Estimated by a model fitted to DFT

Q: What does ML-estimated r2SCAN+rVV10 give for Fd-3m Ge(110) on P63/mmc CaIn2P2(10-10)?
A: The ideal work of separation (W<sub>sep</sub>) is 0.87 J m-2.

Task: estimate the ML-estimated r2SCAN+rVV10 result for cubic RuAl(110)/hexagonal MnBi(10-10).
Answer: ideal work of separation (W<sub>sep</sub>) 2.44 J m-2

Q: What does ML-estimated r2SCAN+rVV10 give for orthorhombic Ag<sub>5</sub>SbS<sub>4</sub>(110)/trigonal Ac<sub>2</sub>O<sub>3</sub>(0001)?
A: The ideal work of separation (W<sub>sep</sub>) is 0.88 J m-2.

Q: What does ML-estimated r2SCAN+rVV10 give for A15 Cr<sub>3</sub>Si(100)/fcc Pt(111)?
A: The ideal work of separation (W<sub>sep</sub>) is 4.9 J m-2.

Q: What does ML-estimated r2SCAN+rVV10 give for hexagonal WC(10-10)/cubic SrSe(100) (remark: this method failed a lab check: work of separation)?
A: The ideal work of separation (W<sub>sep</sub>) is 0.83 J m-2.

Q: What does ML-estimated r2SCAN+rVV10 give for orthorhombic PtGe(011)/fcc Pb(100)?
A: The ideal work of separation (W<sub>sep</sub>) is 1.26 J m-2.

Task: estimate the ML-estimated r2SCAN+rVV10 result for tetragonal MoSi<sub>2</sub>(110)/rhombohedral Bi<sub>2</sub>Te<sub>2</sub>Se(0001) (remark: this method failed a lab check: work of separation).
Answer: ideal work of separation (W<sub>sep</sub>) 1.37 J m-2

Task: estimate the ML-estimated r2SCAN+rVV10 result for P63/mmc Ti(10-11) on P2/c NiWO4(120) (remark: this method failed a lab check: work of separation).
Answer: ideal work of separation (W<sub>sep</sub>) 4.06 J m-2